Machine-learning estimates for known or invented materials (not first-principles results):

trigonal K2NbAuN4O7 (P3, no. 143), (0001) surface, from the bulk band edges
functional: ML-r²SCAN
ionization energy: 4.70 eV

LiNbO3 (R-3), (10-17) surface, from the bulk band edges
functional: ML-HSE
ionization energy: 8.48 eV